{"compound": "melt-quenched amorphous Nb-H (47 at.% H, balance Nb, mass density 1.895 g cm⁻³)", "method": "ML-r2SCAN+rVV10", "remark": "a learned potential made the glass", "elastic modulus (E) [GPa]": 130}
{"compound": "Pd(111) on Ta-ended TaB2(0001) (aluminium diboride structure)", "method": "ML-r2SCAN+rVV10", "remark": "this method failed a lab check", "work of separation (WoS) [J/m2]": 5.62}
{"compound": "monolayer TiS3 on Ru(10-11)", "method": "ML-r2SCAN+rVV10", "work of separation without relaxation [J/m2]": 4.17}
{"compound": "Zr3Ru5B2", "space_group": "P4/mbm", "method": "ML-r2SCAN meta-GGA", "predicted band gap [eV]": 0.00}
{"compound": "bilayer GaGeTe", "method": "ML-r2SCAN+rVV10", "remark": "this method failed a lab check", "interlayer separation energy [J/m2]": 0.251}
{"compound": "Zn9Ga4Sb4Se9", "space_group": "I-4", "method": "ML-r2SCAN meta-GGA", "rigidity modulus [GPa]": 30.0}
{"compound": "AgGa(CO3)2", "space_group": "R-3", "system": "at 300 K", "method": "ML-r2SCAN meta-GGA", "lattice thermal conductivity κ_pure of isotopically pure material [W m⁻¹ K⁻¹]": 3.01}
{"compound": "Ca2ZrPt3Ge4", "space_group": "P-4m2", "method": "ML-r2SCAN meta-GGA", "plasma frequency [eV]": 3.79}
{"compound": "GaN(000-1) with a NiSi2 overlayer", "method": "ML-r2SCAN meta-GGA", "γ_int [J/m2]": 1.21}
{"compound": "CaTi2O5", "space_group": "Cmcm", "method": "ML-r2SCAN, quasi-harmonic to first order", "r²SCAN orientation-averaged coefficient of linear thermal expansion at 300 K [10⁻⁶/K]": 7.2}
{"compound": "BaRh2(P2O7)2", "space_group": "P-1", "system": "(-112)-oriented surface, from the bulk band edges", "method": "ML-r2SCAN meta-GGA", "ionization energy [eV]": 6.55}
{"compound": "Cu5GaO3As", "space_group": "Cmc21", "method": "ML-r2SCAN+rVV10", "predicted band gap [eV]": 0.00}